{"formula": "TiTaCP", "sg": "P-6m2", "xc": "ML-r²SCAN", "interband ε2 (3 eV)": 14.2}
{"formula": "La2Sc2O", "sg": "P4/mmm, tetragonal", "xc": "ML-r²SCAN", "interband ε2 (3 eV)": 8.1}
{"formula": "Pd2ZnN3", "sg": "Cmmm", "xc": "ML-r²SCAN", "interband ε2 (3 eV)": 9.3}
{"formula": "LaAu4", "sg": "Imma", "xc": "ML-r²SCAN", "interband ε2 (3 eV)": 9.1}
{"formula": "Ca2Au4GeP3", "sg": "P-4m2", "xc": "ML-r²SCAN", "interband ε2 (3 eV)": 13.1}
{"formula": "MgAgZnAl2", "sg": "I4mm, tetragonal", "xc": "ML-r²SCAN", "interband ε2 (3 eV)": 15.3}
{"formula": "La2Pd8Sn", "sg": "Cm", "xc": "ML-r²SCAN", "interband ε2 (3 eV)": 13.0}
{"formula": "Er2Ni3Si6", "sg": "Cmmm, orthorhombic", "xc": "ML-r²SCAN", "interband ε2 (3 eV)": 16.1}
{"formula": "La4In12FePt3", "sg": "P-6m2", "xc": "ML-r²SCAN", "interband ε2 (3 eV)": 14.6}
{"formula": "Pd5AgZn6", "sg": "Cmmm, orthorhombic", "xc": "ML-r²SCAN", "interband ε2 (3 eV)": 8.0}
{"formula": "Mn3Al3AgAu", "sg": "Amm2, orthorhombic", "xc": "ML-r²SCAN", "interband ε2 (3 eV)": 14.2}
{"formula": "Ta9NbGe2Te4Se", "sg": "P4mm", "xc": "ML-r²SCAN+rVV10", "interband ε2 (3 eV)": 12.6}